{"formula": "CaCdO4Sn", "sg": "Fddd", "xc": "ML-DFT (r2SCAN)", "average electron effective mass [m_e]": 0.3}
{"formula": "HgGaBrF4", "sg": "C2/m", "xc": "ML-r2SCAN+rVV10", "average electron effective mass [m_e]": 0.4}